Estimated by a model fitted to DFT

When a FePt (001) [P4/mmm]/Sr$_{4}$P$_{2}$O (001) [I4/mmm] stack is calculated with ML-estimated r2SCAN+rVV10 (remark: this method failed a lab check: work of separation), the work of interfacial separation is 1.78 J/m^2.

We ran ML-estimated r2SCAN+rVV10 on a K$_{2}$Te (111) [Fm$\bar{3}$m]/YOF (0001) [R$\bar{3}$m] stack and found that its work of interfacial separation is 0.19 J/m^2.

When Pmn21 AgCu2PS4(010) on P-3m1 BaMg2Bi2(10-11) is calculated with ML-estimated r2SCAN+rVV10, the work of interfacial separation is 0.51 J/m^2.

We ran ML-estimated r2SCAN+rVV10 on a Hf$_{5}$Te$_{4}$ (110) [I4/m]/LaNi$_{2}$ (100) [Fd$\bar{3}$m] stack and found that its work of interfacial separation is 1.94 J/m^2.

We ran ML-estimated r2SCAN+rVV10 on a CoSi (110) [P2$_{1}$3]/Ba$_{2}$In$_{2}$O$_{5}$ (100) [Ima2] stack (remark: this method failed a lab check: work of separation) and found that its work of interfacial separation is 2.87 J/m^2.

We ran ML-estimated r2SCAN+rVV10 on a Nb$_{2}$O$_{5}$ (100) [C2/c]/SrMg$_{2}$N$_{2}$ (0001) [P$\bar{3}$m1] stack and found that its work of interfacial separation is 1.05 J/m^2.

When Pnma CoB(001) on Fm-3m Cu(100) is calculated with ML-estimated r2SCAN+rVV10, the work of interfacial separation is 3.71 J/m^2.

We ran ML-estimated r2SCAN+rVV10 on Fm-3m ZrN(100) on Pm-3m RuAl(100) and found that its work of interfacial separation is 4.08 J/m^2.

When Pnma YAlO3(110) on P63mc AlN(10-10) is calculated with ML-estimated r2SCAN+rVV10, the work of interfacial separation is 2.71 J/m^2.

When an YbIn (110) [Pm$\bar{3}$m]/Al$_{6}$Ge$_{5}$ (10$\bar{1}$1) [R$\bar{3}$c] stack is calculated with ML-estimated r2SCAN+rVV10 (remark: this method failed a lab check: work of separation), the work of interfacial separation is 1.86 J/m^2.

When a TiO$_{2}$ (112) [I4$_{1}$/amd]/RbTbS$_{2}$ (10$\bar{1}$4) [R$\bar{3}$m] stack is calculated with ML-estimated r2SCAN+rVV10, the work of interfacial separation is 0.51 J/m^2.

When Sn(100) on BiOCl(001) (matlockite structure) is calculated with ML-estimated r2SCAN+rVV10 (remark: this method failed a lab check: a work of adhesion's change between two substrates), the work of separation (WoS) is 0.29 J/m^2.

When a SrPd$_{2}$ (100) [Fd$\bar{3}$m]/Ir$_{2}$Si (010) [Pnma] stack is calculated with ML-estimated r2SCAN+rVV10, the work of interfacial separation is 2.9 J/m^2.

When a Nb$_{4}$N$_{5}$ (001) [I4/m]/RuO$_{2}$ (110) [P4$_{2}$/mnm] stack is calculated with ML-estimated r2SCAN+rVV10, the work of interfacial separation is 2.72 J/m^2.

We ran ML-estimated r2SCAN+rVV10 on a MgAg (100) [Pm$\bar{3}$m]/NiSi (011) [Pnma] stack and found that its work of interfacial separation is 2.44 J/m^2.

When a Cu (111) [Fm$\bar{3}$m]/ScGe (111) [Cmcm] stack is calculated with ML-estimated r2SCAN+rVV10, the work of interfacial separation is 2.42 J/m^2.